Estimates for ideal, clean interfaces

ML-predicted r2SCAN+rVV10 run on Hf3Si2 (111) on top of Ta2Si (211) finished: ideal work of separation (W_sep) = 4.01 J/m2